Surrogate-model predictions for possibly hypothetical materials:

We ran ML-r²SCAN with HSE06's shift on Ga16Ge12Si32Te40 glass (at.%) (remark: a learned potential made the glass; this method failed a lab check) and found that its estimated Tauc bandgap Eg is 0.80 eV.

We ran ML-r²SCAN with HSE06's shift on Pb7Ge20Se69S4 glass (at.%) (remark: a learned potential made the glass; this method failed a lab check) and found that its estimated Tauc bandgap Eg is 1.63 eV.

We ran ML-r²SCAN with HSE06's shift on Si0.77Te0.23O0.56N0.96 glass (remark: a learned potential made the glass; this method failed a lab check) and found that its estimated Tauc bandgap Eg is 3.32 eV.

We ran ML-r²SCAN with HSE06's shift on Hf0.56Al0.36La0.04Si0.04O0.48N0.88 glass (remark: a learned potential made the glass; this method failed a lab check) and found that its estimated Tauc bandgap Eg is 3.38 eV.

We ran ML-r²SCAN with HSE06's shift on Ge52Te24S24 glass (at.%) (remark: a learned potential made the glass; this method failed a lab check) and found that its estimated Tauc bandgap Eg is 0.48 eV.

We ran ML-r²SCAN with HSE06's shift on amorphous Al23Te43Se34 (remark: a learned potential made the glass; this method failed a lab check) and found that its estimated Tauc bandgap Eg is 0.87 eV.

We ran ML-r²SCAN with HSE06's shift on Ga2O3–ZnO–WO3 glass (36.1 mol% Ga2O3, 39.5 mol% ZnO, 24.5 mol% WO3) (remark: a learned potential made the glass; this method failed a lab check) and found that its estimated Tauc bandgap Eg is 3.99 eV.

When ZrO2-HfO2-TeO2 glass (molar ratio 61:29:10) is calculated with ML-r²SCAN with HSE06's shift (remark: a learned potential made the glass; this method failed a lab check), the estimated Tauc bandgap Eg is 4.56 eV.